Source of all values: a machine-learned model estimating the named method's output, not calculations or measurements. Some random noise has been added.

Applied to Tl(0001) deposited over 8.6 atoms/nm² of N on V-terminated VB2(0001) (aluminium diboride type) (remark: not checked against measurements), ML-predicted DFT-r2SCAN gives the relaxed separation work (lower of the values for leaving the impurity on the film or on the substrate) as 0.7 J/m2.
Entry for As at a site normally held by Si at the interface of a-Sc2O3 on Si3Ge(001) (remark: an idealized interface; a learned potential made the glass): ML-predicted DFT-r2SCAN segregation energy (dopant energy at the best interface site minus that inside the semiconductor) = -0.8 eV.
The ML-predicted DFT-HSE06 prediction for the binding energy of the complex for neutral defects (positive means attraction) of Li on Ga's site next to N on O's site in β-Ga2O3 (C2/m) is 1.34 eV.
Within the ML-predicted DFT-HSE06 approximation, the Eb for neutral pair from neutral constituents (positive if bound) for the Ta interstitial next to Al on the Ge site in zinc-blende Si0.5Ge0.5 (chemically ordered alloy) takes the value 1.4 eV.
In ML-predicted DFT-HSE06, the binding energy (positive if they attract) (between neutral defects) associated with Ti at the Mg position complexed with interstitial Mn in magnesium oxide (MgO) is 4.4 eV.
The short answer is that the ML-predicted DFT-r2SCAN best-site segregation energy (interface minus semiconductor interior) for Be on the Si sublattice located at the Si(111)/YRh (relaxed from COD 2310893) boundary (remark: an idealized interface) is -2.0 eV.
System: Rh(001) deposited over P at 0.60 monolayer coverage on ZnGa2O4(001) (spinel type) (remark: this method failed a lab check: a work of adhesion's change between two substrates); functional: ML-predicted r2SCAN+rVV10; interfacial work of separation: 0.99 J/m2.
For reference, the ML-predicted DFT-HSE06 binding energy (positive if they attract) (between neutral defects) for Cu substituting for Zr paired with Sb substituting for Si in zircon-type ZrSiO₄ is 4.8 eV.
Within the ML-predicted DFT-r2SCAN approximation, the solute segregation energy (energy with the dopant at its preferred interface site less that with it in the semiconductor) for a single Al interstitial placed at the Li-on-Si(111) interface (remark: an idealized interface) takes the value -2.2 eV.
